However they are worded, all statements below give machine-learned estimates of the named method's results, not calculations or measurements. Some random noise has been added.

Going by ML-r2SCAN+rVV10, the work of separation after relaxation for the Ni(001)-on-rutile-type TiO2(110) interface carrying H at a coverage of 0.69 ML (remark: this method failed a lab check: a work of adhesion's change between two substrates) should be 1.0 J/m2.
We report the ML-HSE06 pair binding energy (neutral charge states, negative if unbound) for ZrSiO4 containing one Te atom in place of a host O atom and one Hf atom in place of a host Zr atom as nearest neighbours as 0.52 eV.
Going by ML-HSE06, the pair binding energy for an interstitial Mn atom in the first coordination shell of the N vacancy in orthorhombic Si2N2O (remark: all defects neutral) should be 4.98 eV.
With the ML-r2SCAN functional, the best-site segregation energy for the Mg_Ge substitutional defect at the boundary between Ge(001) and a film of IrSn (relaxed from COD 1522618) (remark: an idealized interface) works out to -1.9 eV.
The predicted interface segregation energy (referenced to the dopant inside the semiconductor, negative if the best interface site attracts it) for interstitial Ta at the plane of contact between Bi (arsenic type) and Si(001) (remark: an idealized interface), using ML-r2SCAN, is about -0.8 eV.
The ML-HSE06 number for the association energy (energy released on pairing, with all species neutral) of a complex of the Li_i defect and In occupying one Al site at nearest-neighbour separation in AlAs is 0.4 eV.
In ML-r2SCAN+rVV10, the relaxed work of separation (impurity left on the energetically preferred surface) associated with K2NiF4-type Sr2TiO4(001) covered first with N impurities at 8.0e14 cm⁻² and then with Ir(111) (remark: this method failed a lab check: a work of adhesion's change between two substrates) is 1.1 J/m².
Within the ML-HSE06 approximation, the neutral-state binding energy for the Sc_i defect and Na at a site normally held by Si in adjacent positions in the Si (Fd-3m) lattice takes the value 3.2 eV.
At the ML-r2SCAN level, the segregation energy per atom (most stable interface position minus a position inside the semiconductor) for an interface between Ni3Si and Ge(111) containing In on a host lattice site (remark: an idealized interface) is -0.7 eV.
